Calculated results with some random noise added

GaP [F-43m, no. 216], copper interstitial migration, zinc-blende, singly positive / approximate r2SCAN / migration barrier in all three dimensions 0.71 eV
ZnO [P63mc, no. 186], vacancy-mediated indium diffusion on the zinc sublattice, wurtzite, singly negative / approximate r2SCAN / (0 0 1) in-plane migration barrier 1.42 eV
TiO2 [P42/mnm], H migration by the interstitial mechanism, rutile, charge +1 / approximate HSE06 (remark: The test that the top is a first-order saddle didn't settle) / migration energy barrier along the [0 0 1] direction 0.96 eV
ZnS [F-43m], Ge migration by the interstitial mechanism, zinc-blende, charge 0 / approximate r2SCAN / migration barrier in all three dimensions 0.76 eV
HfO2 [Pca21, no. 29], vacancy-mediated niobium diffusion on the hafnium sublattice, polar orthorhombic, triply negative / approximate HSE06 (remark: The r2SCAN search in the smaller supercell gave a path whose top lies 0.3 eV above this path's highest saddle in that same cell) / migration energy barrier along the [0 0 1] direction 2.3 eV
SiC [P63mc], Cr migration by the interstitial mechanism, 4H, charge +1, unpaired electrons: 1 / approximate r2SCAN (remark: If the spin changes on the way, to 3 unpaired electrons, the barrier in r2SCAN could be as low as 3.01 eV; If the spin changes on the way, to 3 unpaired electrons, the barrier in HSE06 could be as low as 3.01 eV; If the spin changes on the way, to 5 unpaired electrons, the barrier in r2SCAN in the smaller cell could be as low as 3.12 eV) / (0 0 1) in-plane migration barrier 3.36 eV
TiN [Fm-3m, no. 225], vacancy-mediated molybdenum diffusion on the titanium sublattice, rock-salt / approximate r2SCAN (remark: The test that the top is a first-order saddle didn't settle) / migration barrier in all three dimensions 4.73 eV
HfSiO4 [I41/amd, no. 141], cobalt interstitial migration, zircon-type, singly positive, unpaired electrons: 2 / approximate HSE06 (remark: By the program's test, r2SCAN's top is a crossing of two electronic states, and not a smooth saddle) / migration energy barrier along the [0 0 1] direction 0.79 eV
MoS2 [P63/mmc, no. 194], germanium interstitial migration, bulk 2H, net charge 0 / approximate r2SCAN (remark: r2SCAN's barrier changed by -0.16 eV from the smaller supercell to the larger, so it may not be converged in the cell's size) / (0 0 1) in-plane migration barrier 0.76 eV
Y3Al5O12 [Ia-3d], Co migration by the interstitial mechanism, garnet, charge 0, unpaired electrons: 1 / approximate HSE06 / migration barrier in all three dimensions 0.01 eV
C [Fd-3m], Ag migration by the interstitial mechanism, diamond-cubic, charge 0, unpaired electrons: 3 / approximate r2SCAN (remark: If the spin changes on the way, to 1 unpaired electrons, the barrier in r2SCAN could be as low as 4.51 eV; If the spin changes on the way, to 1 unpaired electrons, the barrier in HSE06 could be as low as 4.36 eV) / migration barrier in all three dimensions 6.13 eV
ordered Si0.5Ge0.5 [F-43m, no. 216], hafnium interstitial migration, ordered zinc-blende, net charge 0, unpaired electrons: 2 / approximate HSE06 (remark: If the spin changes on the way, to 0 unpaired electrons, the barrier in HSE06 could be as low as 1.75 eV) / migration barrier in all three dimensions 2.17 eV
BeO [P63mc, no. 186], platinum interstitial migration, wurtzite, doubly positive / approximate r2SCAN / migration barrier in all three dimensions 1.53 eV
ordered Hf0.5Zr0.5O2 [Pc, no. 7], chromium interstitial migration, ordered ferroelectric, triply positive, unpaired electrons: 3 / approximate HSE06 / migration energy barrier along the [1 0 0] direction 3.88 eV
BN [P63/mmc, no. 194], cobalt interstitial migration, hexagonal, net charge 0, unpaired electrons: 1 / approximate HSE06 / (0 0 1) in-plane migration barrier 0.35 eV
LiTaO3 [R3c, no. 161], copper interstitial migration, rhombohedral, doubly positive, unpaired electrons: 1 / approximate r2SCAN / (0 0 1) in-plane migration barrier 0.9 eV